Crystal; Symmetry; System; Method; Result
(11-21) Al3CuSc3Si2 surface; P-62m, hexagonal; -; an ML model of the study of adsorption in HSE06 (starting from r²SCAN's structures); adsorption energy of CH3 by HSE06 0.08 eV
(201) Ca2Ge2NiPd surface; P-4m2, tetragonal; -; ML-RPBE; adsorption energy of N by RPBE 0.07 eV
(110) Hf2Ni surface; I4/mmm, tetragonal; -; ML-RPBE; adsorption energy of H by RPBE -0.80 eV
(110) In16Ir3W5 surface; P422, tetragonal; -; ML-r2SCAN; adsorption energy of F by r2SCAN -1.09 eV
(100) CCuTi3 surface; Pm-3m, cubic; -; ML-RPBE; adsorption energy of O by RPBE -3.00 eV
(001) Ca2Ru surface; I4/mmm, tetragonal; -; ML-RPBE; adsorption energy of Cl by RPBE -2.48 eV
(001) CuIn3Sb2Se2 surface; P-4m2, tetragonal; -; ML-RPBE; adsorption energy of CO by RPBE -0.25 eV
(010) Ge3La3Ru2 surface; Cmcm, orthorhombic; -; ML-RPBE; adsorption energy of CO by RPBE -1.38 eV
(40-41) CsSe30Zr28 surface; P-6m2, hexagonal; -; ML-RPBE; adsorption energy of OH by RPBE -2.01 eV
(110) CoSn3 surface; Cmce, orthorhombic; -; an ML model of the study of adsorption in HSE06 (starting from r²SCAN's structures); adsorption energy of CO by HSE06 -1.18 eV
SrLi2Ge2; I4/mmm; (001) surface; ML-RPBE; adsorption energy of OH by RPBE -1.40 eV
Ca5ZnGa2; I4/mcm; (111) surface; ML-r2SCAN; adsorption energy of H by r2SCAN -0.81 eV